Learned estimates of DFT results for possibly hypothetical materials (not calculations):

Calculations on a (100)-oriented PtAlTaO6 surface (P42nm) (from the bulk band edges) with ML-r2SCAN yield an ionisation energy of 7.77 eV.
Calculations on a (113)-oriented KAlH4 surface (P4/mmm) (from the bulk band edges) with ML-HSE06 yield an ionisation energy of 5.43 eV.